Machine-learning estimates, not calculations

P6/mmm FeSn(10-10) on Fd-3m LaRu2(111) by ML-r2SCAN+rVV10 -> separation work 2.57 J m⁻²
Td-WTe2(001) on a tetragonal HfO2(101) substrate by ML-r2SCAN+rVV10 (remark: this method failed a lab check: work of separation) -> separation work 0.45 J m⁻²
Fm-3m CoSi2(110) on Fm-3m ScB12(110) by ML-r2SCAN+rVV10 -> separation work 4.06 J m⁻²
cubic Cu3NbSe4(100) on a tetragonal Ba2OTe(001) substrate by ML-r2SCAN+rVV10 -> separation work 0.73 J m⁻²
Pm-3m HoHg(110) on I-43d Bi4Ge3O12(110) by ML-r2SCAN+rVV10 (remark: this method failed a lab check: work of separation) -> separation work 2.88 J m⁻²
Pmmn Cu3Al(021) on P4/mbm Hf3Ge2(111) by ML-r2SCAN+rVV10 -> separation work 3.02 J m⁻²
bcc Mo(111) on a cubic SrTiO3(100) substrate by ML-r2SCAN+rVV10 (remark: this method failed a lab check: work of separation) -> separation work 2.34 J m⁻²
rhombohedral RbLuS2(10-14) on a hexagonal WSe2(0001) substrate by ML-r2SCAN+rVV10 -> separation work 0.34 J m⁻²
Ta(110) on W-ended W2B(001) (CuAl2 structure) by ML-r2SCAN+rVV10 (remark: this method has passed no lab check, and failed one on pairs that react) -> ideal work of separation (W_sep) 6.11 J m⁻²
B2 TbMg(100) on a cubic Ca(110) substrate by ML-r2SCAN+rVV10 -> separation work 1.48 J m⁻²
C15 YRh2(111) on a cubic Sc3InN(110) substrate by ML-r2SCAN+rVV10 -> separation work 3.36 J m⁻²
film of Ag(001) on PbWO4(101) by ML-r2SCAN+rVV10 (remark: this method failed a lab check: a work of adhesion's change between two substrates) -> ideal work of separation (W_sep) 0.6 J m⁻²